Surrogate-model predictions

ML-r2SCAN+rVV10 run on I4/mmm WSi2(101) on P-3m1 CaMg2Sb2(10-11) (remark: this method failed a lab check: work of separation) finished: W_sep = 1.1 J m-2
ML-r2SCAN+rVV10 run on cubic DyH2(111) covered by cubic Al(100) finished: W_sep = 1.4 J m-2
ML-r2SCAN+rVV10 run on Pd(111) on a SrHfO3(001) substrate (remark: this method failed a lab check: a work of adhesion's change between two substrates) finished: W_sep = 1.4 J m-2
ML-r2SCAN+rVV10 run on orthorhombic Ta3N5(110) covered by cubic Nb(110) (remark: this method failed a lab check: work of separation) finished: W_sep = 3.2 J m-2
ML-r2SCAN+rVV10 run on cubic NiAl(110) covered by cubic Pt(111) finished: W_sep = 4.3 J m-2
ML-r2SCAN+rVV10 run on La(111) on a NaTaO3(010) substrate (remark: this method failed a lab check: a work of adhesion's change between two substrates) finished: W_sep = 1.2 J m-2
ML-r2SCAN+rVV10 run on Sb(0001) on a Nb2O5(110) substrate (remark: this method failed a lab check: a work of adhesion's change between two substrates) finished: W_sep = 0.4 J m-2
ML-r2SCAN+rVV10 run on P4/mmm Ba2Nb5O9(001) on P4/nmm BiOF(001) (remark: this method failed a lab check: work of separation) finished: W_sep = 1 J m-2
ML-r2SCAN+rVV10 run on Fm-3m LaBi(100) on Pm-3m ZrRu(100) finished: W_sep = 3.1 J m-2
ML-r2SCAN+rVV10 run on tetragonal SmSF(001) covered by cubic Co2FeSi(110) (remark: this method failed a lab check: work of separation) finished: W_sep = 1.6 J m-2
ML-r2SCAN+rVV10 run on GaSe(0001) (P-6m2) covered by tetragonal Sr2ZnN2(001) finished: W_sep = 0.4 J m-2
ML-r2SCAN+rVV10 run on Os(0001) on an YB6(111) substrate (remark: this method has passed no lab check, and failed one on pairs that react) finished: W_sep = 3.5 J m-2
ML-r2SCAN+rVV10 run on orthorhombic IrGe(011) covered by orthorhombic HfSi(001) finished: W_sep = 2.7 J m-2
ML-r2SCAN+rVV10 run on hexagonal TaSi2(10-11) covered by orthorhombic Ni2Ge(100) finished: W_sep = 3.1 J m-2
ML-r2SCAN+rVV10 run on cubic NdCd(110) covered by cubic LiTl(110) finished: W_sep = 1.5 J m-2
ML-r2SCAN+rVV10 run on orthorhombic BaZnOS(010) covered by cubic Pt(111) (remark: this method failed a lab check: work of separation) finished: W_sep = 1.4 J m-2
ML-r2SCAN+rVV10 run on cubic MgAl2O4(110) covered by hexagonal MoP(0001) (remark: this method failed a lab check: work of separation) finished: W_sep = 1.7 J m-2
ML-r2SCAN+rVV10 run on cubic BAs(110) covered by cubic ZrC(100) (remark: this method failed a lab check: work of separation) finished: W_sep = 2.1 J m-2
ML-r2SCAN+rVV10 run on hexagonal ThIr5(0001) covered by tetragonal MoSi2(110) finished: W_sep = 5.3 J m-2
ML-r2SCAN+rVV10 run on hexagonal Os(0001) covered by tetragonal TaO2(110) finished: W_sep = 2.3 J m-2
ML-r2SCAN+rVV10 run on cubic TbZn(110) covered by hexagonal Sc5Si3(10-10) finished: W_sep = 2.4 J m-2
ML-r2SCAN+rVV10 run on trigonal Hf2N2S(01-11) covered by orthorhombic GeS(001) finished: W_sep = 0.5 J m-2
ML-r2SCAN+rVV10 run on tetragonal In(110) covered by hexagonal Ho(0001) finished: W_sep = 2.3 J m-2
ML-r2SCAN+rVV10 run on orthorhombic SnS(100) covered by cubic ZnS(111)A finished: W_sep = 0.3 J m-2
ML-r2SCAN+rVV10 run on tetragonal KrF2(112) covered by hexagonal WC(10-10) (remark: this method failed a lab check: work of separation) finished: W_sep = 2.1 J m-2
ML-r2SCAN+rVV10 run on rhombohedral BaSnF6(11-20) covered by tetragonal TaAs(001) (remark: this method failed a lab check: work of separation) finished: W_sep = 0.2 J m-2
ML-r2SCAN+rVV10 run on cubic Sr3SnO(100) covered by rhombohedral LiPb(11-20) finished: W_sep = 1.2 J m-2
ML-r2SCAN+rVV10 run on Os(0001) on a MoO2(010) substrate (remark: this method has passed no lab check, and failed one on pairs that react) finished: W_sep = 2.1 J m-2
ML-r2SCAN+rVV10 run on Pnma Ni2Ge(001) on R-3m MgAl2Se4(0001) (remark: this method failed a lab check: work of separation) finished: W_sep = 0.8 J m-2
ML-r2SCAN+rVV10 run on orthorhombic PtF4(010) covered by InSe(0001) (P6_3/mmc) finished: W_sep = 0.4 J m-2
ML-r2SCAN+rVV10 run on hexagonal Hf5Ge3(10-10) covered by orthorhombic Hf3AlN(010) finished: W_sep = 4.1 J m-2
ML-r2SCAN+rVV10 run on orthorhombic PtGeSe(100) covered by cubic RuAl(110) (remark: this method failed a lab check: work of separation) finished: W_sep = 2.4 J m-2